Machine-learning estimates for real and hypothetical materials.

a HfPd₃ contact on BP(001) was studied in ML-r²SCAN with HSE06 band edges (remark: this method failed a lab check), where its n-type Schottky barrier equals 1.2 eV.